# Neural-network predictions (not first-principles results)

formula, space group, case, functional, remark, result
β-AlGaO3/β-Al0.25In0.25Ga1.5O3 heterostructure (substrate: β-Al0.25Ga1.75O3(001)), -, -, an ML model of a dielectric-dependent hybrid with spin–orbit coupling, this method failed a lab check, E_c(β-Al0.25In0.25Ga1.5O3) - E_c(β-AlGaO3) -0.93 eV
"orthorhombic BaTiO3(100)/Tm2O2S(0001) heterojunction, coincidence cell 2", -, -, ML-r²SCAN+rVV10 with HSE06 band edges, 4f levels left out, E_v(BaTiO3) - E_v(Tm2O2S) -1.23 eV
MgTe(10-10)/HfS2(0001) heterojunction, -, -, ML-r²SCAN+rVV10 with HSE06 band edges, -, E_v(MgTe) - E_v(HfS2) 0.99 eV
ScRhO3, R3c, "neutral O vacancy, O-rich", ML-r²SCAN, -, E_form 4.02 eV
CCoEu2, No. 71, -, ML-r²SCAN, -, formation energy -0.08 eV per atom
La3BeCrS7, P63, interstitial La, ML-HSE06, further charges may be stable, E(1+/0) - E_VBM 2.04 eV
amorphous 59.9GeO2·27.4In2O3·12.7ZnO, -, -, ML-r²SCAN+rVV10, a learned potential made the glass, formation energy per atom -1.75 eV per atom
1L h-BN in contact with Fe(100), -, -, ML-r²SCAN+rVV10 with HSE06 band edges, this method failed a lab check, n-type Schottky barrier height 1.81 eV
NPSe, No. 12, "(100) face, from the bulk band edges", ML-r²SCAN, -, IP 5.77 eV
Eu on 4H-SiC(000-1), -, -, ML-r²SCAN with HSE06 band edges, this method failed a lab check, n-type Schottky barrier height 2.41 eV
KNaY2F8, Pmmm, -, ML-r²SCAN, -, formation energy -3.88 eV per atom
1L HfS2 in contact with Au(111), -, -, ML-r²SCAN+rVV10, -, unrelaxed interfacial cleavage energy 0.53 J/m^2
B2Co3W2, No. 65, (061) face, ML-r²SCAN, -, r2SCAN-calculated hydrogen adsorption energy ΔE_H -0.87 eV
Ge3O10Sr4, No. 14, -, ML-r²SCAN, -, estimated E_g 4.13 eV
Bi2MgTe4, No. 166, -, ML-r²SCAN+rVV10, without LO-TO splitting, highest-frequency Γ mode without LO–TO splitting 216 cm-1
BaO5PtSm2, No. 127, substitutional silver impurity at the oxygen site (AgO), ML-r²SCAN with HSE06 band edges, further charges may be stable; 4f levels left out, E(1+/0) - E_VBM 1.93 eV